Machine-learning estimates, not calculations

Task: estimate the surrogate r²SCAN+rVV10 result for P63/mmc Na3P(0001) on Pnma SrCaGe(001).
Answer: W_sep 0.87 J/m^2

Q: What does surrogate r²SCAN+rVV10 give for Zr(0001) on AlN(10−10) (wurtzite structure) (remark: this method failed its lab check)?
A: The W_sep is 2.88 J/m^2.